# Predictions of a model fitted to DFT for known or invented materials

Compound; Method; Remark; Unrelaxed W_ad [J/m^2]
largely disordered Re3Ca on amorphous ZrO2; ML-r2SCAN meta-GGA; a learned potential made the glass; 4.2